- Rb2AsOF5 [I4mm]: ML-r²SCAN shifted to the HSE06 gap predicted E_onset − Eg 0.49 eV
- CsK2Mn(PO4)2 [C2/m]: ML-r²SCAN+U shifted to the HSE06 gap predicted E_onset − Eg 0.09 eV
- KSrGdWO6 [F-43m]: ML-r²SCAN shifted to the HSE06 gap predicted E_onset − Eg 0.40 eV
- Pb2ZrGeO6 [I4mm]: ML-r²SCAN shifted to the HSE06 gap + SOC predicted E_onset − Eg 0.47 eV
- Na3YSc2S6 [C2/m]: ML-r²SCAN shifted to the HSE06 gap + SOC predicted E_onset − Eg 0.76 eV
- AgScSn2S5 [Cmc21]: ML-r²SCAN shifted to the HSE06 gap predicted E_onset − Eg 0.34 eV
- AgSbF6 [Ia-3]: ML-r²SCAN shifted to the HSE06 gap predicted E_onset − Eg 0.41 eV
- C6H6LaNO8S [R3]: ML-r²SCAN+rVV10 shifted to the HSE06 gap predicted E_onset − Eg 0.02 eV
- LiMgGaF6 [Imma]: ML-r²SCAN shifted to the HSE06 gap predicted E_onset − Eg 0.24 eV
- BaAgInP2 [C2/m]: ML-r²SCAN+rVV10 shifted to the HSE06 gap predicted E_onset − Eg 0.22 eV
- C12H13FO4 [P21]: ML-r²SCAN+rVV10 shifted to the HSE06 gap predicted E_onset − Eg 0.04 eV
- Cs2K5Cr3Sn3Se14 [Pnma]: ML-r²SCAN+rVV10 shifted to the HSE06 gap predicted E_onset − Eg 0.12 eV
- MgCd2Br6 [C2/m]: ML-r²SCAN+rVV10 shifted to the HSE06 gap predicted E_onset − Eg 0.21 eV
- AgFeF3 [Pnma]: ML-r²SCAN+U shifted to the HSE06 gap predicted E_onset − Eg 1.31 eV
- CaZr(AsO4)2 [C2/m]: ML-r²SCAN shifted to the HSE06 gap predicted E_onset − Eg 0.49 eV
- Fr7Sr7AgH15F9 [P4/mmm]: ML-r²SCAN shifted to the HSE06 gap predicted E_onset − Eg 0.59 eV
- Li2InMoO6 [P21/c]: ML-r²SCAN+U shifted to the HSE06 gap predicted E_onset − Eg 0.11 eV
- Na3YSc2O6 [C2/m]: ML-r²SCAN+rVV10 shifted to the HSE06 gap predicted E_onset − Eg 0.27 eV
- Cs2CeBiS4 [P2/m]: ML-r²SCAN+rVV10 shifted to the HSE06 gap predicted E_onset − Eg 0.77 eV
- weberite-type Ca2Sb2O7: ML-r²SCAN shifted to the HSE06 gap predicted E_onset − Eg 0.73 eV
- BaKI3 [C2/m]: ML-r²SCAN+rVV10 shifted to the HSE06 gap predicted E_onset − Eg 0.24 eV
- La2Sb2O7 [P1]: ML-r²SCAN shifted to the HSE06 gap predicted E_onset − Eg 0.37 eV
- Sb12MoO33 [C2]: ML-r²SCAN shifted to the HSE06 gap predicted E_onset − Eg 0.63 eV
- CaSnS2 [R-3m]: ML-r²SCAN+rVV10 shifted to the HSE06 gap predicted E_onset − Eg 0.34 eV
- Tl2SnP2S6 [P-3]: ML-r²SCAN+rVV10 shifted to the HSE06 gap predicted E_onset − Eg 0.44 eV
- Li2CdP4Se12 [Pnma]: ML-r²SCAN shifted to the HSE06 gap predicted E_onset − Eg 0.17 eV
- Rb2WO5 [Imm2]: ML-r²SCAN shifted to the HSE06 gap predicted E_onset − Eg 0.21 eV
- K4MgP14 [C2/c]: ML-r²SCAN shifted to the HSE06 gap predicted E_onset − Eg 0.12 eV
- CuGa2O4 [C2/m]: ML-r²SCAN+U shifted to the HSE06 gap predicted E_onset − Eg 0.12 eV
- Cs3As2Br6F3 [P-3m1]: ML-r²SCAN+rVV10 shifted to the HSE06 gap predicted E_onset − Eg 0.16 eV
- C15H11Br2CuN2O [P-1]: ML-r²SCAN+rVV10 shifted to the HSE06 gap predicted E_onset − Eg 0.05 eV
- NaCoTiO4 [P-1]: ML-r²SCAN shifted to the HSE06 gap predicted E_onset − Eg 0.10 eV